Estimates, from a fitted model

Columns: ML-estimated E_g [eV]; ML-estimated compression modulus [GPa]
HgRbSbS3: 2.20, 20
CoS0.94Se0.06O4: 4.01, 72
CsBaP0.98As0.02O4: 6.69, 47
Cu4TbKGe3Se10: 1.47, 41
AgS3SbSr: 1.91, 39
AlH5O2F4 (P21/c): 10.04, 31
Zr2Tb2O7: 4.71, 170
Ag3NbSe4 (P-43m, no. 215): 2.06, 23
PbTlI2Br: 2.29, 18
Na0.95Eu0.05ScSe2O6: 5.08, 41
Se0.4C0.6O: 4.46, 8
In0.81Ga0.19As0.559Sb0.441 (F-43m, no. 216): 0.27, 57
Cd3S2BrCl: 2.76, 36
FeGeSe: 0.54, 64
Ba3Cr2O7: 1.40, 80
Al0.36Ga0.64N: 4.17, 200
Ba3P3FO10: 7.24, 64
Cd3Cs2Se4: 2.66, 23
As0.03P0.97: 0.49, 24
Ag2NO3F: 3.25, 37
BaCs2Te2: 3.52, 14
Ag2In2GeTe6: 0.86, 29
Ca2MoS5: 2.02, 39
SmAsSe3: 1.13, 51
RhAs2Se6: 1.02, 34
Cs2AgBiBr4.91I1.09: 2.21, 22
Nd2NiSrO5: 2.39, 130
Bi2Be3: 0.22, 60
Er2Mn2S2O13: 2.33, 100
Mg3Sb1.8Bi0.2: 0.58, 40
La3SiAg0.97Tl0.03Se7: 2.15, 58
Ga0.56In0.44P: 1.99, 79